# ML estimates (not first-principles results)

* Zr5InBi3 [P63/mcm]: ML-r2SCAN interband ε2 (3 eV) 14
* La3Cu2Rh [P-3m1]: ML-r2SCAN highest plasma frequency 4.2 eV
* CaMgNb2Pt2 [R3m, No. 160]: ML-r2SCAN absorption of a small sphere in water (400 to 700 nm) 14 μm²/μm³
* BaTiGe2O7 [C2, No. 5], for T = 300 K: ML-r2SCAN lattice thermal conductivity in 100 nm grains 2.9 W/(m K)
* Zr5Cd4Ga7Pt3 [C2/m, No. 12]: ML-r2SCAN resistivity times mean free path 30 ×10⁻¹⁶ Ω m²
* YGe2 [Cmmm, No. 65]: ML-r2SCAN Debye temperature of the mean phonon frequency 259 K
* Sc6Zn2Si [Immm, No. 71]: ML-r2SCAN elastic constant (C12) 48 GPa
* Ba2Ca2Ag5Ge2Pt5 [Cm, No. 8]: ML-r2SCAN elastic constant (C13) 58 GPa
* ScPd7As2 [I4/mmm, No. 139]: ML-r2SCAN permittivity at 633 nm (ε1) 2
* Mn6IrSeN2 [P-1]: ML-r2SCAN magnetic moment 0.00 μB per atom
* SrAu3Ge [P4/nmm, No. 129]: ML-r2SCAN interband ε2 (5 eV) 5.3
* ScZrAs2 [R-3m, No. 166]: ML-r2SCAN bulk over shear modulus 1.6